ML estimates for real and hypothetical materials (not simulated directly)

| Formula | Symmetry | Theory | Estimated band gap E_g [eV] |
|---|---|---|---|
| orthorhombic ordered Cd0.5Zn0.5Sb2 | F222 | ML-HSE06 | 0.66 |
| orthorhombic ordered FrK0.5Rb3.5F5 | Pnnm | ML-HSE06 | 6.96 |
| HfLaCoMnO6 | C2 | ML-HSE06 | 2.39 |
| orthorhombic La3Ge3As2P4 | Pmmm | ML-HSE06 with spin-orbit coupling | 0.00 |
| hexagonal potassium zinc sulfide K6ZnS4 | P63mc | ML-HSE06 | 3.07 |
| monoclinic C12H7Br2N | P21 | ML-HSE06 | 3.58 |
| tetragonal titanium niobium oxide Ti2NbO6 | I41/amd | ML-HSE06 | 0.00 |
| cubic Pt-Tc-Ni-V compound PtTcNiV | F-43m | ML-HSE06 | 0.00 |
| trigonal ordered Ga0.2Al0.8As | P3m1 | ML-HSE06 | 1.96 |
| C8H4Cl2CuN2S4 | C2/m | ML-HSE06 | 1.65 |
| monoclinic YO2H2F | P21/m | ML-HSE06 | 6.67 |
| Ag5AlS4 | P21 | ML-HSE06 | 1.55 |
| monoclinic cadmium aluminum selenide Cd2Al2Se5 | Cc | ML-HSE06 | 2.48 |
| monoclinic MgLiNaSiSe4 | Pc | an ML model of an optimally tuned hybrid with spin-orbit coupling | 4.65 |
| triclinic Pb2B2O5 | P1 | ML-HSE06 | 3.99 |
| trigonal cesium thorium chloride Cs2ThCl6 | P-3m1 | ML-HSE06 | 6.28 |
| orthorhombic thallium cobalt iron oxide TlCoFeO4 | Pna21 | ML-HSE06 | 1.61 |
| orthorhombic AgMnSc3K3N5 | Fmmm | ML-HSE06 | 0.83 |
| orthorhombic C6H4Cl2N2NiS | Pmma | ML-HSEsol | 2.87 |
| tetragonal MnTl2Cl4F2 | I4/mmm | ML-HSE06+D3 | 1.97 |
| monoclinic ordered Cs1.5Rb0.5BaThTe4 | P2/m | ML-HSE06 | 1.90 |
| monoclinic magnesium gallium niobium oxide Mg2GaNbO6 | C2/c | ML-HSE06 | 4.92 |
| Cu3(PF6)F6 | Im-3m | ML-HSE06 | 0.00 |
| rhombohedral barium vanadium chromium oxide Ba16VCr7O4 | R32 | ML-HSE06 | 0.00 |
| monoclinic Ni3Sc7P3S5 | Pm | ML-HSE06 | 0.00 |
| K2PH | Cmcm | ML-HSE06 | 2.09 |
| Sr4Nb2O9 | P63/m | ML-GW (G₀W₀@r2SCAN) | 6.19 |
| monoclinic silver strontium bromide Ag2SrBr8 | C2/m | ML-HSE06 | 1.93 |
| trigonal BiCa3BaSbS | P-3m1 | ML-HSE06 | 1.35 |
| monoclinic PuCs2Br2F4 | C2/m | ML-HSE06 | 3.03 |
| tetragonal ordered Sn0.6Ge0.4Te0.8S1.2 | P4mm | ML-HSE06 | 1.10 |
| trigonal Be3H2Si2O6 | P-3m1 | ML-HSE06 | 7.23 |